Rough figures, taken from calculations and perturbed at random.

Result for substitutional Sc on the Al, Ga or In site at the In0.5Al0.5As/In0.5Ga0.5As(001) heterointerface (1.44×10¹⁴ atoms/cm²), approximate r²SCAN level, ΔE for solute transfer (bulk In0.5Ga0.5As → bulk In0.5Al0.5As): about 0.0 eV.
For a substitutional Sb impurity (Ge or Si site) at the Ge-on-Si(110) interface (1.59×10¹⁴ atoms/cm²), the solute energy difference (germanium interior minus silicon interior) at the approximate r²SCAN level of theory is about 0.0 eV.
For the ΔE for solute transfer (bulk GaN → bulk AlN) of Al- or Ga-site Fe at the AlN-on-GaN(0001) interface (2.85×10¹⁴ atoms/cm²), approximate r²SCAN yields 0.0 eV.
Density functional theory with approximate HSE06 puts the solute energy difference (germanium interior minus silicon interior) for a substitutional Ga impurity (Ge or Si site) at the Ge-on-Si(001) interface (1.69×10¹⁴ atoms/cm²) at about -0.74 eV.
The approximate HSE06 data give the site energy inside Si0.75Ge0.25 with respect to that inside Si for a substitutional Zn impurity (Ge or Si site) at the Si0.75Ge0.25-on-Si(001) interface (1.69×10¹⁴ atoms/cm²) (remark: the alloy is an ordered stand-in) as about -0.34 eV.
For Al- or In-site Sc at the In0.5Al0.5As-on-InP(001) interface (1.43×10¹⁴ atoms/cm²), we find the approximate HSE06 ΔE for solute transfer (bulk InP → bulk In0.5Al0.5As) to be about 0.08 eV.
According to approximate HSE06, the solute energy difference (germanium interior minus silicon interior) for the Cl interstitial at the interface between Ge and the Si(111) substrate (1.95×10¹⁴ atoms/cm²) (remark: another sort of site lies lower) equals about -0.26 eV.
For Ga- or In-site Al at the In0.25Ga0.75N-on-GaN(0001) interface (2.85×10¹⁴ atoms/cm²), the approximate r²SCAN ΔE for solute transfer (bulk GaN → bulk In0.25Ga0.75N) is -0.10 eV.
For a substitutional Ga impurity (Ge or Si site) at the Ge-on-Si(001) interface (1.69×10¹⁴ atoms/cm²), we find the approximate r²SCAN solute energy difference (germanium interior minus silicon interior) to be about -0.67 eV.
At the approximate r²SCAN level, the ΔE for solute transfer (bulk GaAs → bulk In0.5Ga0.5P) for Ga- or In-site Ge at the In0.5Ga0.5P-on-GaAs(001) interface (1.56×10¹⁴ atoms/cm²) is about 0.1 eV.
Entry for Al- or In-site B at the In0.5Al0.5As-on-InP(001) interface (1.43×10¹⁴ atoms/cm²): approximate HSE06 ΔE for solute transfer (bulk InP → bulk In0.5Al0.5As) = 0.02 eV.
Entry for the Cu interstitial at the interface between Si0.5Ge0.5 and the Ge(001) substrate (1.55×10¹⁴ atoms/cm²) (remark: another sort of site lies lower; the alloy is an ordered stand-in): approximate HSE06 site energy inside Si0.5Ge0.5 with respect to that inside Ge = about -0.25 eV.
